Learned estimates of DFT results for possibly hypothetical materials:

We ran ML-r²SCAN on AgTa deposited on a-HfSiO₄, with 4.5 O/nm² at the interface (remark: a learned potential made the glass; this method failed a lab check) and found that its Φm,eff is 4.6 eV. We ran ML-r²SCAN on PtLa3 on amorphous HfO2 (remark: a learned potential made the glass; this method failed a lab check) and found that its Φm,eff is 3.3 eV. When RhTa deposited on a-Al₂O₃ is calculated with ML-r²SCAN (remark: a learned potential made the glass; this method failed a lab check), the Φm,eff is 4.1 eV. We ran ML-r²SCAN on Pt₃Os deposited on a-Al₂O₃ (remark: a learned potential made the glass; this method failed a lab check) and found that its Φm,eff is 5.2 eV. We ran ML-r²SCAN on AuBe deposited on a-Al₂O₃ (remark: a learned potential made the glass; this method failed a lab check) and found that its Φm,eff is 4.1 eV. We ran ML-r²SCAN on crystalline IrTa deposited on a-Al₂O₃ (remark: a learned potential made the glass; this method failed a lab check) and found that its Φm,eff is 4.4 eV. When largely disordered Zr deposited on a-ZrO₂ is calculated with ML-r²SCAN (remark: a learned potential made the glass; this method failed a lab check), the Φm,eff is 3.6 eV. When largely disordered Sc₃Pt deposited on a-ZrO₂, with 2 O/nm² at the interface is calculated with ML-r²SCAN (remark: a learned potential made the glass; this method failed a lab check), the Φm,eff is 3.5 eV. We ran ML-r²SCAN on RuSr deposited on a-HfO₂ (remark: a learned potential made the glass; this method failed a lab check) and found that its Φm,eff is 3.3 eV. We ran ML-r²SCAN on Hf₃W deposited on a-HfO₂ (remark: a learned potential made the glass; this method failed a lab check) and found that its Φm,eff is 3.5 eV. When crystalline AuTc deposited on a-ZrO₂, with 2 O/nm² at the interface is calculated with ML-r²SCAN (remark: a learned potential made the glass; this method failed a lab check), the Φm,eff is 4.8 eV. When crystalline Au₃W deposited on a-Al₂O₃ is calculated with ML-r²SCAN (remark: a learned potential made the glass; this method failed a lab check), the Φm,eff is 4.9 eV. We ran ML-r²SCAN on NiW deposited on a-HfO₂ (remark: a learned potential made the glass; this method failed a lab check) and found that its Φm,eff is 4.1 eV. We ran ML-r²SCAN on Ta3Ir on amorphous ZrO2 (remark: a learned potential made the glass; this method failed a lab check) and found that its Φm,eff is 4.0 eV. We ran ML-r²SCAN on Tc₃Co deposited on a-HfO₂ (remark: a learned potential made the glass; this method failed a lab check) and found that its Φm,eff is 4.1 eV. When crystalline Be3Hf on amorphous HfO2 is calculated with ML-r²SCAN (remark: a learned potential made the glass; this method failed a lab check), the Φm,eff is 3.6 eV. When crystalline ReC deposited on a-ZrO₂, with 4.5 O/nm² at the interface is calculated with ML-r²SCAN (remark: a learned potential made the glass; this method failed a lab check), the Φm,eff is 5.0 eV. We ran ML-r²SCAN on crystalline ZrC deposited on a-ZrO₂ (remark: a learned potential made the glass; this method failed a lab check) and found that its Φm,eff is 4.4 eV. When largely disordered CaMo on amorphous ZrO2 is calculated with ML-r²SCAN (remark: a learned potential made the glass; this method failed a lab check), the Φm,eff is 3.5 eV. We ran ML-r²SCAN on largely disordered AgRe deposited on a-Al₂O₃ (remark: a learned potential made the glass; this method failed a lab check) and found that its Φm,eff is 4.1 eV. We ran ML-r²SCAN on La on amorphous ZrO2 with 2 O/nm² between them (remark: a learned potential made the glass; this method failed a lab check) and found that its Φm,eff is 3.5 eV. We ran ML-r²SCAN on CuHf deposited on a-HfSiO₄ (remark: a learned potential made the glass; this method failed a lab check) and found that its Φm,eff is 4.0 eV. We ran ML-r²SCAN on TaRe on amorphous Al2O3 (remark: a learned potential made the glass; this method failed a lab check) and found that its Φm,eff is 4.0 eV. When AlHf on amorphous HfO2 is calculated with ML-r²SCAN (remark: a learned potential made the glass; this method failed a lab check), the Φm,eff is 3.6 eV.